ML-r2SCAN meta-GGA predicts that ScBi2Al5S12 (space group I4_1/acd, no. 142) has a bulk elastic modulus of 49.6 GPa.
ML-GGA-PBEsol predicts that KZnTaO4 (space group P-1, no. 2) has a bulk elastic modulus of 37.2 GPa.